Within ML-r²SCAN+rVV10 with HSE06 band edges, Pm3̄m NbO(100)/I4̄2d CuBS₂(110) (remark: this method failed a lab check) is found to have a Schottky barrier height for electrons of 1.38 eV.